Approximate values: calculated results with some random noise added.

This section concerns LaOCl/ZrNCl bilayer, whose electron barrier from the lower sheet into the upper in approximate r2SCAN+rVV10 with HSE06 band edges is 2.59 eV.
With the approximate DFT-HSE06 functional, the binding energy (positive if they attract) (between neutral defects) for the gallium–silicon complex (GaAs–SiAs) in zinc-blende GaAs (No. 216) works out to 0.5 eV.
Note on the beryllium–vacancy complex (BeAl–VN) in 2H-AlN: binding energy (positive if they attract) (Be_Al(0) + v_N(+1) → Be_Al–v_N(+1)) with approximate PBE0 is about 2.3 eV.
Checked the approximate DFT-HSE06 binding energy (positive if they attract) (between neutral defects) for Hf on Al's site next to Zr on Al's site in α-Al2O3 (R-3c) and got 1.6 eV.
The approximate DFT-r2SCAN functional places the valence band offset (Ge less Si) for the interface of Ge on Si(111) at 0.67 eV.
Within the approximate DFT-HSE06 approximation, the binding energy (positive if they attract) (between neutral defects) for the germanium–sulfur complex (GeGa–SN) in hexagonal GaN takes the value about -0.72 eV.
Question: For ZrC in contact with GaN (10-10) (remark: this method failed its lab check), what is the electron barrier in approximate r2SCAN with HSE06 band edges? Answer: 0.72 eV.
In the approximate r2SCAN (VASP, relaxed, k points: 4) description of B substituting for Si in plane 3 (site 1, 4 Si neighbors) at the a-Ni0.50Si0.50/Si interface, sample 4, the segregation energy from the bulk is -0.01 eV.
[approximate DFT-r2SCAN] The migration barrier (in all three dimensions) for the niobium–vacancy pair moving on the tungsten sublattice in bcc W is 2.1 eV.
Question: For ZnPS3 on WSi2N4, what is the electron barrier from the lower sheet into the upper in approximate r2SCAN+rVV10 with HSE06 band edges? Answer: -0.28 eV.
Going by approximate r2SCAN+rVV10, the unrelaxed work of separation for the Ga (010)/1L MoS2 contact should be about 0.71 J/m².
Based on approximate r2SCAN+rVV10 with HSE06 band edges, the conduction offset (film less substrate) for Te (10-10) on MoSe2 (0001) is estimated at 0.2 eV.
Applied to Ge on Zr's site next to N on O's site in monoclinic ZrO2 (P21/c), approximate DFT-HSE06 gives the transition level below conduction band (+1/-1) as 3.00 eV.
The entry for In for Ge in plane 3 (site 3, with 2 Ge and 2 Si as neighbours) at a contact of amorphous Ti0.50(Si,Ge)0.50 on Si0.5Ge0.5, sample 10 records the approximate HSE06 (VASP, unrelaxed, spin orbit: False) segregation energy from the bulk as about -0.5 eV.
